## orthorhombic Ac2 Li1 O4 Rb1 (Cmcm, #63)
an ML model of an optimally tuned hybrid with spin-orbit coupling results
predicted energy band gap: 5.25 eV

## rhombohedral Bi1 Sb2 Sn1 (R3m, #160)
ML-DFT-HSE06 results
predicted energy band gap: 0.00 eV

## monoclinic Ca2 Hf2 O14 S1 Se1 Sn2 Sr6 (C2, #5)
ML-DFT-HSE06 results
predicted energy band gap: 4.02 eV

## triclinic As4 Cl1 F3 O3 S1 (P-1, #2)
ML-GW (G0W0@r²SCAN) results
predicted energy band gap: 5.56 eV

## monoclinic As6 O21 Sc1 Ta2 (P2_1/c, #14)
ML-DFT-HSE06 results
predicted energy band gap: 0.08 eV

## tetragonal Cu9 Hf1 Mn5 S20 Si5 (I-4, #82)
ML-DFT-HSE06 results
predicted energy band gap: 2.56 eV

## C12H16Cl2O3S (P-1)
ML-DFT-HSE06 results
predicted energy band gap: 4.99 eV

## monoclinic Ge1 Hf3 O16 Ti4 (Cm, #8)
ML-DFT-HSE06 results
predicted energy band gap: 4.50 eV